This document contains no calculations or measurements, only machine-learned estimates of what each named method would give. Some random noise has been added.

The entry for the 1NN complex of H at a site normally held by O with a vacancy on the Ti sublattice in tetragonal SrTiO3 records the ML-estimated HSE06 defect-pair binding energy (all species neutral, positive for attraction) as about 3.6 eV.
Property: pairing energy (isolated neutral defects minus neutral pair, positive if bound); system: a pair of adjacent defects in CaF2 (Fm-3m) comprising As at a site normally held by Ca and substitutional Mo on the Ca site; ML-estimated HSE06 value: 0.61 eV.
ML-estimated HSE06 | a pair of adjacent defects in GaP (F-43m) comprising one Si atom in place of a host Ga atom and an interstitial Co atom | binding energy (cost of moving the two defects far apart, all species neutral) | 0.40 eV
For the centre in In0.5Ga0.5As, with In and Ga in alternate (001) planes (the real alloy is mostly random) resulting from the capture of one Zn atom in an interstitial position by the V_As defect, the ML-estimated HSE06 binding energy (neutral pair relative to its separate neutral parts, positive if bound) is about 1.8 eV.
We report the ML-estimated HSE06 pair binding energy for a complex of Si occupying one Te site and interstitial Ni at nearest-neighbour separation in zinc-blende ZnTe (remark: all defects neutral) as 2.6 eV.
Property: neutral binding energy (referenced to the two isolated neutral defects, positive if pairing is favoured); system: the first-neighbour pair formed by an extra Zr atom between lattice sites and Co at an interstitial site in BN (F-43m); ML-estimated HSE06 value: 2.7 eV.
ML-estimated HSE06 puts the binding energy (energy released when two neutral defects form a neutral pair) for the nearest-neighbour configuration of a single vanadium interstitial and the Fe interstitial in SnO2 at -0.1 eV.
With exchange and correlation described by ML-estimated HSE06, the binding energy (separated minus paired, all defects neutral) for the O monovacancy directly beside the Zr-on-Cu substitution in Cu2O (Pn-3m) is 0.5 eV.
Within ML-estimated HSE06, the binding energy (neutral pair relative to its separate neutral parts, positive if bound) for the Nb_i defect directly beside P at a site normally held by O in BeO comes to 7.6 eV.
As for AlAs (F-43m) containing substitutional Sb on the As site and substitutional Te on the As site as nearest neighbours, the complex binding energy (sum of the two neutral formation energies minus that of the neutral pair) with ML-estimated HSE06 comes out at 0.53 eV.
